Read every value below as a machine-learned estimate of what the stated method would give, not as a calculation or measurement. Some random noise has been added.

We consider the interface between Ca (001) and ScB₂ (101̄1) containing 5.6e14 atoms/cm² of Ti (remark: not checked against measurements), for which the ML-predicted r²SCAN relaxed interfacial work of separation is 1.5 J/m^2.
What does ML-predicted r²SCAN+rVV10 give for the work of separation (relaxed, with the impurity staying on whichever surface gives the lower energy) of MoO₂ (1̄01) covered first with Cl impurities at 1.3e15 cm⁻² and then with CuAu (101) (remark: this method has passed no lab check, and failed one on pairs that react)? 1.45 J/m^2.
Evaluating the energy of segregation (dopant at the optimal interface site minus dopant in the semiconductor) for one Sn atom in place of a host Si atom at the boundary between Si (100) and a film of AuSn (remark: an idealized interface) with ML-predicted r²SCAN gives about -0.7 eV.
For substitutional Zn on the Si site at an interface site in the Re/Si (100) stack (remark: an idealized interface), we find the ML-predicted r²SCAN bulk-to-interface segregation energy to be -1.8 eV.
